Estimated by a model fitted to DFT

Al(110)/Y2BiO2(001) interface | ML-estimated r2SCAN+rVV10 | interface separation energy: 2.02 J/m²
P63/mcm Y5Ge3(10-10) on Im-3m Na(100) | ML-estimated r2SCAN+rVV10 | interface separation energy: 0.84 J/m²
Os(0001) bonded to OsO2(110) | ML-estimated r2SCAN+rVV10 (remark: this method has passed no lab check, and failed one on pairs that react) | work of interfacial separation per unit area: 2.57 J/m²
Al(110)/Sr(10-10) interface | ML-estimated r2SCAN+rVV10 | interface separation energy: 1.61 J/m²
body-centered cubic W(110)/ScB12(111) interface | ML-estimated r2SCAN+rVV10 | interface separation energy: 6.69 J/m²
Al3Sc(111) bonded to tetragonal zirconia-type ZrO2(001) | ML-estimated r2SCAN+rVV10 (remark: this method failed a lab check: a work of adhesion's change between two substrates) | work of interfacial separation per unit area: 1.31 J/m²
MoN(10-10)/AgGaS2(101) interface | ML-estimated r2SCAN+rVV10 (remark: this method failed a lab check: work of separation) | interface separation energy: 1.45 J/m²
Pt2Ge3(100)/Mg(0001) interface | ML-estimated r2SCAN+rVV10 | interface separation energy: 2.3 J/m²